# Values estimated by a neural network for materials that may not exist (not calculations)

Q: What does ML-r2SCAN meta-GGA give for NiBa4 (Pm-3m)?
A: The interband ε_2 at 1 eV is 26.1.

Q: What does ML-r2SCAN meta-GGA give for Mn2Ni3Ga (P-3m1)?
A: The interband ε_2 at 1 eV is 11.5.

Q: What does ML-r2SCAN meta-GGA give for Al2Ag3Ca (Cmmm)?
A: The interband ε_2 at 1 eV is 21.2.

Task: estimate the ML-r2SCAN meta-GGA result for HfTa3Mn8Zn10Rh2 (Amm2).
Answer: interband ε_2 at 1 eV 44.6

Q: What does ML-r2SCAN meta-GGA give for Au9Rh3La (C2/m)?
A: The interband ε_2 at 1 eV is 38.4.

Q: What does ML-r2SCAN meta-GGA give for Zn4Co2LaCa (Amm2)?
A: The interband ε_2 at 1 eV is 36.8.

Q: What does ML-r2SCAN meta-GGA give for SrIr2Zn2B (P4/mmm)?
A: The interband ε_2 at 1 eV is 12.8.

Task: estimate the ML-r2SCAN meta-GGA result for AlRh4Ba (P-6m2).
Answer: interband ε_2 at 1 eV 49.1

Q: What does ML-r2SCAN meta-GGA give for CoHf8 (I4/mmm)?
A: The interband ε_2 at 1 eV is 43.5.

Task: estimate the ML-r2SCAN meta-GGA result for ScMn2CrN (P4/mmm).
Answer: interband ε_2 at 1 eV 18.8

Task: estimate the ML-r2SCAN meta-GGA result for Pt3Mg2Ga3 (P6_3/mcm).
Answer: interband ε_2 at 1 eV 44.2

Q: What does ML-r2SCAN meta-GGA give for Sn4CuPt2 (R-3m)?
A: The interband ε_2 at 1 eV is 36.6.

Task: estimate the ML-r2SCAN meta-GGA result for In4YAu3Sr2 (P-4m2).
Answer: interband ε_2 at 1 eV 27.4

Task: estimate the ML-r2SCAN meta-GGA result for Lu2CoV (P4/mmm).
Answer: interband ε_2 at 1 eV 23.8

Task: estimate the ML-r2SCAN meta-GGA result for PdY3 (Cmcm).
Answer: interband ε_2 at 1 eV 31.2

Q: What does ML-r2SCAN meta-GGA give for MoNi3B7 (Cmcm)?
A: The interband ε_2 at 1 eV is 31.1.

Task: estimate the ML-r2SCAN meta-GGA result for Sc4Ru2BiZn (R-3m).
Answer: interband ε_2 at 1 eV 34.6

Q: What does ML-r2SCAN meta-GGA give for ZnPt3 (I4/mmm)?
A: The interband ε_2 at 1 eV is 56.0.

Task: estimate the ML-r2SCAN meta-GGA result for Bi3O3S (P-31m).
Answer: interband ε_2 at 1 eV 5.7

Task: estimate the ML-r2SCAN meta-GGA result for Ag3CuNd (Cmmm).
Answer: interband ε_2 at 1 eV 37.6

Q: What does ML-r2SCAN meta-GGA give for YPd4Cu8 (I4/mmm)?
A: The interband ε_2 at 1 eV is 35.3.

Q: What does ML-r2SCAN meta-GGA give for Ni2MgY2 (Immm)?
A: The interband ε_2 at 1 eV is 32.0.

Task: estimate the ML-r2SCAN meta-GGA result for Au3W31RhPt12Be (Cmm2).
Answer: interband ε_2 at 1 eV 52.4

Q: What does ML-r2SCAN meta-GGA give for Ag6GaZn (R-3)?
A: The interband ε_2 at 1 eV is 36.0.